| crystal | method | remark | n-type Schottky barrier [eV] |
|---|---|---|---|
| monolayer MoS2 on As(01-12) | ML-r2SCAN+rVV10 with HSE06 band edges | this method failed a lab check | 0.40 |
| aluminum(110)–ML platinum diselenide interface | ML-r2SCAN+rVV10 with HSE06 band edges | this method failed a lab check | 0.86 |
| PdBi2–ML phosphorene interface | ML-r2SCAN+rVV10 with HSE06 band edges | this method failed a lab check | 0.33 |
| iron(110)–ML tin monosulfide interface | ML-r2SCAN+rVV10 with HSE06 band edges | this method failed a lab check | 0.95 |
| titanium disulfide–ML gallium selenide interface | ML-r2SCAN+rVV10 with HSE06 band edges | this method failed a lab check | 2.39 |
| osmium(0001)–ML arsenene interface | ML-r2SCAN+rVV10 with HSE06 band edges | this method failed a lab check | 0.86 |
| monolayer Bi2Se3 on Ta2Se | ML-r2SCAN+rVV10 with HSE06 band edges | this method failed a lab check | -0.78 |
| ruthenium aluminide (110)–ML h-BN interface | ML-r2SCAN+rVV10 with HSE06 band edges | this method failed a lab check | 3.05 |
| monolayer BiOI on Ag(111) | ML-r2SCAN+rVV10 with HSE06 band edges | this method failed a lab check | -0.57 |
| Td-MoTe2–ML zirconium trisulfide interface | ML-r2SCAN+rVV10 with HSE06 band edges | this method failed a lab check | 0.25 |
| niobium disulfide–ML tin monoxide interface | ML-r2SCAN+rVV10 with HSE06 band edges | this method failed a lab check | 3.25 |
| monolayer ZrSe3 on Ag(111) | ML-r2SCAN+rVV10 with HSE06 band edges | this method failed a lab check | 0.32 |
| monolayer arsenene on Au(111) | ML-r2SCAN+rVV10 with HSE06 band edges | this method failed a lab check | 0.71 |
| aluminum(110)–ML hafnium diselenide interface | ML-r2SCAN+rVV10 with HSE06 band edges | this method failed a lab check | 0.20 |
| PtTe–ML zirconium disulfide interface | ML-r2SCAN+rVV10 with HSE06 band edges | this method failed a lab check | 0.29 |
| monolayer PbI2 on NbC(100) | ML-r2SCAN+rVV10 with HSE06 band edges | this method failed a lab check | -0.47 |
| ruthenium dioxide (110)–ML zirconium disulfide interface | ML-r2SCAN+rVV10 with HSE06 band edges | this method failed a lab check | 0.60 |
| titanium nitride (110)–ML tin selenide interface | ML-r2SCAN+rVV10 with HSE06 band edges | this method failed a lab check | 0.80 |
| nickel disilicide (110)–ML tungsten diselenide interface | ML-r2SCAN+rVV10 with HSE06 band edges | this method failed a lab check | 1.22 |
| rhodium(111)–ML germanium monosulfide interface | ML-r2SCAN+rVV10 with HSE06 band edges | this method failed a lab check | 0.89 |
| zirconium silicon sulfide–ML molybdenum ditelluride interface | ML-r2SCAN+rVV10 with HSE06 band edges | this method failed a lab check | 1.06 |
| monolayer GaSe on Ag(100) | ML-r2SCAN+rVV10 with HSE06 band edges | this method failed a lab check | 0.60 |
| monolayer ZrSe2 on Ga(010) | ML-r2SCAN+rVV10 with HSE06 band edges | this method failed a lab check | 0.27 |